According to ML-r2SCAN meta-GGA, ZnSe (110) with a MgRh overlayer has an energy per unit interface area of 0.2 J m-2.
At the ML-r2SCAN meta-GGA level, a-SiO2 with a TiSb overlayer (remark: a learned potential made the glass) shows an unrelaxed interfacial separation energy per unit area of 0.3 J m-2.
According to ML-r²SCAN+rVV10, amorphous Ge53Hf28Ti10Bi9 oxide (remark: a learned potential made the glass) has a modulus of elasticity in tension of 77 GPa.
At the ML-HSE06 hybrid DFT level, the (010) surface of Ba3WO5Cl2 (Cmcm) (from the bulk band edges) shows an ionization energy of 7.1 eV.
According to ML-r2SCAN meta-GGA, Fr2HAsO4·2H2O (P21/c, #14) has an E_form of -1.4 eV atom⁻¹.
According to ML-r2SCAN meta-GGA, U2SiGeS2 (R-3m, #166) has a bare plasma frequency ω_pl of 1.8 eV.
According to ML-r²SCAN+rVV10, Y4Sc2TaNb2S15 (P-3m1, #164) (remark: without LO-TO splitting) has a maximum zone-center phonon frequency (no LO-TO splitting) of 383 cm⁻¹.
According to ML-r2SCAN meta-GGA, paolovite (Pd2Sn) has an average linear thermal expansion coefficient at 300 K of 15 10⁻⁶/K.
At the ML-r²SCAN+rVV10 with HSE06 band edges level, Fm-3m SrF2(110) on Fddd Sc2S3(001) shows a VBO (SrF2 − Sc2S3) of -4.6 eV.
According to ML-r2SCAN meta-GGA, the (0001) face of CdTeF6 (R-3, #148) (from the bulk band edges) has an ionization energy of 7.4 eV.
According to ML-r2SCAN meta-GGA, the (11-28) surface of GdIr3B2 (P6/mmm) has a work function Φ of 4.2 eV.
According to an ML model of a dielectric-dependent hybrid+SOC, the β-(InxGa1−x)2O3 (x = 0.125)/β-(AlxGa1−x)2O3 (x = 0.375) heterojunction on a (010) β-Al0.5In0.5GaO3 substrate (remark: this method failed a lab check) has a VBO (β-In0.25Ga1.75O3 − β-Al0.75Ga1.25O3) of -0.1 eV.